Machine-learning estimates, not calculations

We ran estimated r2SCAN+rVV10 on CsCl-type TbZn(110) on a hexagonal ScB₂(10-11) substrate and found that its interfacial work of separation is 2.5 J/m2.

We ran estimated r2SCAN+rVV10 on tetragonal NbP(101) on an orthorhombic Ti₃B₄(001) substrate and found that its interfacial work of separation is 3.8 J/m2.

When a La(001) coating on SrF₂(110) (fluorite type) is calculated with estimated r2SCAN+rVV10 (remark: this method failed a lab check: a work of adhesion's change between two substrates), the interfacial work of separation is 0.7 J/m2.

When hexagonal SrPd₅(0001) on a rhombohedral Bi(0001) substrate is calculated with estimated r2SCAN+rVV10, the interfacial work of separation is 2 J/m2.

We ran estimated r2SCAN+rVV10 on a Pd(111) coating on Al₂SiO₅(101) (andalusite type) (remark: this method failed a lab check: a work of adhesion's change between two substrates) and found that its interfacial work of separation is 0.9 J/m2.

When cubic NbC(100) on a hexagonal BeO(11-20) substrate is calculated with estimated r2SCAN+rVV10 (remark: this method failed a lab check: work of separation), the interfacial work of separation is 2.1 J/m2.

When Im-3m Ta(110) on P3121 AlPO4(0001) is calculated with estimated r2SCAN+rVV10 (remark: this method failed a lab check: work of separation), the interfacial work of separation is 2 J/m2.

When fcc Al(110) on a tetragonal TaAs(103) substrate is calculated with estimated r2SCAN+rVV10, the interfacial work of separation is 1.6 J/m2.

When palmierite-type Ba₃V₂O₈(0001) on a cubic AlAs(110) substrate is calculated with estimated r2SCAN+rVV10, the interfacial work of separation is 0.4 J/m2.

We ran estimated r2SCAN+rVV10 on monoclinic CuAl(001) on a cubic ScSb(100) substrate and found that its interfacial work of separation is 2 J/m2.

When rock-salt LiH(100) on a monoclinic ZnAs₂(100) substrate is calculated with estimated r2SCAN+rVV10, the interfacial work of separation is 0.5 J/m2.

When tetragonal TaO₂(100) on a NiAs-type RhTe(10-10) substrate is calculated with estimated r2SCAN+rVV10, the interfacial work of separation is 0.3 J/m2.

When Ir(001) on VC(110) (rock salt structure) is calculated with estimated r2SCAN+rVV10 (remark: this method has passed no lab check, and failed one on pairs that react), the interfacial work of separation is 5.5 J/m2.

We ran estimated r2SCAN+rVV10 on fcc Al(100) on a rhombohedral MgAl₂Se₄(0001) substrate (remark: this method failed a lab check: work of separation) and found that its interfacial work of separation is 0.2 J/m2.

We ran estimated r2SCAN+rVV10 on rhombohedral Ni₃C(01-12) on an orthorhombic PbBr₂(100) substrate (remark: this method failed a lab check: work of separation) and found that its interfacial work of separation is 1.1 J/m2.

When cubic LaPb₃(111) on a cubic BeSe(111)A substrate is calculated with estimated r2SCAN+rVV10 (remark: this method failed a lab check: work of separation), the interfacial work of separation is 1 J/m2.

We ran estimated r2SCAN+rVV10 on α-Ti₃SiC₂(0001) on a cubic YH₂(111) substrate and found that its interfacial work of separation is 2.4 J/m2.

We ran estimated r2SCAN+rVV10 on R-3c Ni3C(10-14) on P43212 Y2Ge2O7(001) (remark: this method failed a lab check: work of separation) and found that its interfacial work of separation is 1.4 J/m2.

We ran estimated r2SCAN+rVV10 on Ti(0001) on HfO2(−111) (baddeleyite structure) (remark: this method failed a lab check: a work of adhesion's change between two substrates) and found that its interfacial work of separation is 2.6 J/m2.

We ran estimated r2SCAN+rVV10 on orthorhombic FeAl₆(001) on a hexagonal CuS(0001) substrate and found that its interfacial work of separation is 2.4 J/m2.

We ran estimated r2SCAN+rVV10 on rutile RuO₂(110) on a fcc Al(110) substrate and found that its interfacial work of separation is 3.4 J/m2.

We ran estimated r2SCAN+rVV10 on CsCl-type HoHg(110) on an α2-Ti₃Al(0001) substrate and found that its interfacial work of separation is 2.8 J/m2.

We ran estimated r2SCAN+rVV10 on P4/nmm NdOBr(001) on Fm-3m PbSe(100) and found that its interfacial work of separation is 0.2 J/m2.

We ran estimated r2SCAN+rVV10 on α2-Ti₃Al(0001) on a hexagonal Sr(0001) substrate and found that its interfacial work of separation is 1.9 J/m2.

When orthorhombic Pd₃B(001) on an orthorhombic Si₂N₂O(110) substrate is calculated with estimated r2SCAN+rVV10 (remark: this method failed a lab check: work of separation), the interfacial work of separation is 1.9 J/m2.

We ran estimated r2SCAN+rVV10 on hexagonal MoC(10-10) on a cubic Li₂Te(110) substrate (remark: this method failed a lab check: work of separation) and found that its interfacial work of separation is 0.9 J/m2.

We ran estimated r2SCAN+rVV10 on cubic VN(100) on an orthorhombic GeSe(100) substrate (remark: this method failed a lab check: work of separation) and found that its interfacial work of separation is 0.9 J/m2.

We ran estimated r2SCAN+rVV10 on hexagonal Na₃As(10-10) on an orthorhombic SrZnO₂(101) substrate and found that its interfacial work of separation is 1 J/m2.

When CsCl-type NdHg(110) on a bcc W(110) substrate is calculated with estimated r2SCAN+rVV10, the interfacial work of separation is 3 J/m2.

When Fd-3m NdMg2(111) on Fm-3m Rb2S(111) is calculated with estimated r2SCAN+rVV10 (remark: this method failed a lab check: work of separation), the interfacial work of separation is 0.5 J/m2.

We ran estimated r2SCAN+rVV10 on bcc Cs(110) on a rhombohedral KTbS₂(10-14) substrate (remark: this method failed a lab check: work of separation) and found that its interfacial work of separation is 0.6 J/m2.

When orthorhombic antiperovskite Ba₃GeO(010) on a trigonal Ho₂O₂Se(01-11) substrate is calculated with estimated r2SCAN+rVV10, the interfacial work of separation is 1.1 J/m2.